Values estimated by a neural network (not simulated directly)

ML-r²SCAN+rVV10 run on La(111) on TaN(001) (rock salt structure) (remark: this method failed a lab check) finished: ideal work of separation = 2.37 J/m²
ML-r²SCAN+rVV10 run on Os(0001) on ZnO(11−20) (wurtzite structure) (remark: this method failed a lab check) finished: ideal work of separation = 1.80 J/m²
ML-r²SCAN+rVV10 run on Rh (001)/N-terminated TaN (0001) (tungsten carbide structure) interface (remark: this method failed a lab check) finished: ideal work of separation = 4.02 J/m²
ML-r²SCAN+rVV10 run on Ni (001)/TiSi₂ (111) (C54 structure) interface (remark: this method failed a lab check) finished: ideal work of separation = 4.25 J/m²